Estimates for ideal, clean interfaces

Q: What does estimated r²SCAN+rVV10 give for a lead(111)/Al-terminated vanadium aluminum carbide (0001) stack (remark: this method has passed no lab check, and failed one on pairs that react)?
A: The interface separation energy is 1.39 J/m2.

Task: estimate the estimated r²SCAN+rVV10 result for Fm-3m Ag(111) on Immm K2PtS2(011) (remark: this method failed a lab check: work of separation).
Answer: work of separation per unit area 0.57 J/m2

Q: What does estimated r²SCAN+rVV10 give for Cmcm titanium disilicide (021) on C2/m scandium disilicate (110) (remark: this method failed a lab check: work of separation)?
A: The work of separation per unit area is 0.64 J/m2.

Q: What does estimated r²SCAN+rVV10 give for Cmcm Zr3AlN(010) on P63/mmc lanthanum(0001)?
A: The work of separation per unit area is 2.42 J/m2.

Q: What does estimated r²SCAN+rVV10 give for P21/c La2Si2O7(011) on Pnma LaGaO3(001)?
A: The work of separation per unit area is 1.07 J/m2.

Task: estimate the estimated r²SCAN+rVV10 result for I4/m digallium pentatelluride (100) on P63mc cadmium sulfide (10-10).
Answer: work of separation per unit area 0.36 J/m2

Q: What does estimated r²SCAN+rVV10 give for a zirconium(0001)/ruthenium diboride (210) stack (remark: this method has passed no lab check, and failed one on pairs that react)?
A: The interface separation energy is 4.66 J/m2.

Q: What does estimated r²SCAN+rVV10 give for Fm-3m aluminum(100) on Pm-3m Ti3AlN(110)?
A: The work of separation per unit area is 3.67 J/m2.

Task: estimate the estimated r²SCAN+rVV10 result for P-3m1 MgBe2N2(10-11) on Pm-3m potassium magnesium fluoride (110).
Answer: work of separation per unit area 0.65 J/m2

Task: estimate the estimated r²SCAN+rVV10 result for F-43m beryllium sulfide (100) on I-4 zinc aluminum selenide (100).
Answer: work of separation per unit area 0.79 J/m2

Task: estimate the estimated r²SCAN+rVV10 result for P63/mmc strontium(10-10) on C2/m tantalum diarsenide (10-1).
Answer: work of separation per unit area 2.17 J/m2

Task: estimate the estimated r²SCAN+rVV10 result for Pm-3m Pd3Sn(111) on P-6m2 MoP(0001).
Answer: work of separation per unit area 3.91 J/m2

Q: What does estimated r²SCAN+rVV10 give for Pbam Y4C5(010) on F-43m ErNiSb(110) (remark: this method failed a lab check: work of separation)?
A: The work of separation per unit area is 2.36 J/m2.

Q: What does estimated r²SCAN+rVV10 give for Cmcm LaRh(001) on Ama2 Sr2SnS4(010) (remark: this method failed a lab check: work of separation)?
A: The work of separation per unit area is 1.69 J/m2.

Task: estimate the estimated r²SCAN+rVV10 result for P31c germanium nitride (10-10) on Fddd SrN6(011).
Answer: work of separation per unit area 0.92 J/m2

Q: What does estimated r²SCAN+rVV10 give for C2/m tantalum diantimonide (20-1) on I4/m Ti5Te4(110)?
A: The work of separation per unit area is 1.02 J/m2.